Estimated by a model fitted to DFT

{"formula": "HfO2", "sg": "Pca21", "case": "Fe interstitial next to substitutional N on the O site", "xc": "surrogate HSE06", "binding energy of the neutral pair [eV]": 2.3}
{"formula": "4H-SiC", "case": "Cl substituting for C next to an interstitial Mn atom", "xc": "ML-HSE06", "binding energy (positive if they attract) (Cl_C(0) + Mn_i(0) → Cl_C–Mn_i(0)) [eV]": 1.48}
{"formula": "α-quartz GeO2", "sg": "P3121", "case": "first-neighbour pair formed by Ca at a site normally held by Ge and a single Na interstitial", "xc": "estimated HSE06", "energy released by the reaction Ca_Ge(0) + Na_i(+1) → Ca_Ge–Na_i(+1) [eV]": 0.96}
{"formula": "β-Ga2O3", "case": "As_Ga-N_O pair", "xc": "ML-predicted HSE06", "association energy for As_Ga(+2) + N_O(+1) → As_Ga–N_O(+3) [eV]": -0.53}